Estimates, from a fitted model

Columns: ML-estimated thermal conductivity [W m⁻¹ K⁻¹]; ML-estimated atomic volume Ω [Å³ per atom]; ML-estimated Young's modulus [gigapascals]; ML-estimated bulk modulus [gigapascals]; ML-estimated melting temperature T_m [K]
Mg0.76Be0.24Se: 3.95 23 57 58 1561
rubidium strontium fluoride: 2.37 20 55 43 1373
Sr3Bi(AsO4)3: 1.37 14.7 90 79 1444
RbAg5O3 (P4_2/mnm, No. 136): 0.92 18.8 34.4 50 983
Zn2TaSb3: 4.07 25 75 56 1045
Ga5O12Pr3: 6.4 12.5 196 160 1969
Ca2NbRhO6: 3.06 11.6 213 170 2224
Sb1.96Cr0.04Te3: 1.21 32 46.2 35 860
MgSiN2Nd0.0012Yb0.0188O0.03: 18.4 10.8 268 180 2138
TbAgSe2: 0.89 25 63 56 1421
Ta2.95Zr0.05Ga2: 18.9 16.7 261 190 2092
Zn2Cl: 7.2 21 40.2 34 670
LaSSeO: 2.24 22 69 54 1258
MgMoB2O7: 3.80 11.9 97 60 1137
Ru3O4Cl: 10.6 12.2 147 160 1443
TbFe2H9: 3.42 7.3 118 73 857
Ho0.25Pr0.75B4 (P4/mbm, No. 127): 35.5 10.7 307 170 2944
Na2FeS2: 2.14 21 42.3 33 1115
K3Tl2Ag15Te12: 0.212 27 26.4 34 940
Fe0.33V0.94Nb0.06Se2: 2.32 18.7 90 68 1329
RbGaSe2: 1.47 30 29.5 24 1065
Cd0.6Mn0.4Se: 2.26 27 41.2 50 1394
Y2Se2S: 2.48 26 78 64 1832
Cs2SrSnSe4: 0.59 36 23.3 18 1192